Estimates from a network trained on simulations for materials that may not exist

Q: What does ML-HSE06 give for SrLaAlVO6 (I-4)?
A: The electronic permittivity is 4.51.

Q: What does ML-r²SCAN give for molybdenum/O-terminated diamond (111)?
A: The interface energy is -3.78 J/m².

Q: What does ML-r²SCAN give for dizirconium silicide (21-30) (P-62m)?
A: The work function is 3.49 eV.

Q: What does ML-r²SCAN give for the (Sc_Si + Si_Sc) defect complex in Sc5Si3 (P6_3/mcm) (charge: 0)?
A: The energy to exchange two nearby atoms is 4.85 eV.

Task: estimate the ML-r²SCAN result for Er4Pd3Mg (Pmm2).
Answer: bulk modulus 79 GPa

Q: What does ML-r²SCAN give for BaPbCr2O5 (010) (Pca2_1)?
A: The surface energy is 0.85 J/m2.

Q: What does ML-r²SCAN give for Zn3Mn on amorphous HfO2 (remark: a learned potential made the glass; this method failed a lab check)?
A: The effective work function is 3.73 eV.

Task: estimate the ML-r²SCAN result for Dy3Ni6Al2 (Im-3m) (remark: 4f levels left out).
Answer: predicted band gap 0.00 eV

Q: What does ML-r²SCAN give for Sc5ZrSb8O2 (001) (P2/m)?
A: The surface energy is 0.33 J/m2.

Q: What does ML-r²SCAN give for In-Pb-O glass (cation ratio In:Pb = 74:26) (remark: a learned potential made the glass)?
A: The static dielectric constant is 17.8.

Q: What does ML-r²SCAN give for Li2Rh3As (P-3m1)?
A: The phonon-limited resistivity at 300 K is 7.4 μΩ cm.

Q: What does ML-r2SCAN with HSE06 band edges give for pentamagnesium digallide/InGaAs2 (001) (remark: this method failed a lab check)?
A: The electron barrier is -0.24 eV.

Task: estimate the ML-r²SCAN result for K3NaP2O6F2 (P-3m1).
Answer: electronic permittivity 2.18

Q: What does ML-r2SCAN+rVV10 give for NbInPt4Pb3 (210) (P4_2/mnm)?
A: The work function is 4.20 eV.

Q: What does ML-HSE06 give for a native Zn interstitial (Zn_i) in Bi2ZnO4 (Ccce) (remark: further charges may be stable)?
A: The transition level above valence band (+1/0) is 2.45 eV.

Q: What does ML-r2SCAN+rVV10 give for zinc indium selenide (Fd-3m)?
A: The formation energy is -0.72 eV/atom.

Task: estimate the ML-HSE06 + SOC result for an AlAs0.6875Sb0.3125/In0.25Al0.75Sb heterostructure (substrate: GaAs(001)) (remark: this method failed a lab check).
Answer: electron barrier from the first layer into the second -0.10 eV

Q: What does ML-r2SCAN+rVV10 with HSE06 band edges give for the magnesium pyrovanadate (001)/germanium monosulfide (001) heterojunction?
A: The valence offset (film less substrate) is -3.25 eV.

Task: estimate the ML-r2SCAN+rVV10 result for the LiTl (110)/cadmium cyanamide (01-12) interface (remark: this method failed a lab check).
Answer: work of separation 0.85 J/m²

Task: estimate the ML-HSE06 result for NiIn2O4 (I4/mmm).
Answer: electronic permittivity 4.32

Task: estimate the ML-r2SCAN with HSE06's shift result for amorphous Lu40Hf35Zr25 oxide (remark: a learned potential made the glass; this method failed a lab check).
Answer: predicted Tauc gap 5.34 eV

Q: What does ML-r²SCAN give for a dilute Cu dopant in aluminium (P6_3/mmc)?
A: The heat of solution from its element is -0.01 eV.

Task: estimate the ML model of the study of a defect (r2SCAN, against HSE06's band edges, with one trapped carrier's self-interaction removed) result for F on O's site in AlTaO4 (Pbcn) (remark: further charges may be stable).
Answer: defect's formation energy in mid-gap, under the growth that favours it -1.09 eV

Task: estimate the ML-r²SCAN result for RuGe2 (Pnnm).
Answer: mean linear thermal expansion at 300 K 8.5 ppm/K

Q: What does ML-r2SCAN+rVV10 give for an iron (110)/lanthanum indate (100) (orthorhombic perovskite type) stack (remark: this method failed a lab check)?
A: The work of separation is 2.26 J/m².

Task: estimate the ML-HSE06 result for bismuth magnesium titanate (Amm2) (remark: without LO-TO splitting).
Answer: highest zone-center phonon frequency 782 cm-1

Task: estimate the ML-r²SCAN result for CeY35Hf7Zn3In28 (P2_1/m).
Answer: plasma frequency 1.51 eV

Task: estimate the ML-r²SCAN result for AgBi3O4Br2 (Amm2).
Answer: mean electron effective mass 0.46 m_e

Task: estimate the ML model of a learned potential result for amorphous Si52Sr48 oxynitride with 35% N.
Answer: density 3.71 g/cm³

Q: What does ML-r²SCAN give for non-crystalline W0.7Bi0.22Hf0.08O2.59 (remark: a learned potential made the glass)?
A: The static dielectric constant is 13.5.

Task: estimate the ML-r²SCAN result for a crystalline Ni3Ag gate on hafnium silicate (remark: a learned potential made the glass; this method failed a lab check).
Answer: effective work function 4.68 eV

Q: What does ML-r²SCAN give for Lu3Si5/cadmium selenide (000-1)?
A: The interface energy is -0.85 J/m².